Estimated by a model fitted to DFT

wurtzite GaN, C-on-N substitution with one K atom in place of a host Ga atom as its nearest neighbour
functional: ML-estimated HSE06
remark: shallow levels aren't counted
(-1/-2) level measured from the valence band maximum: 1.72 eV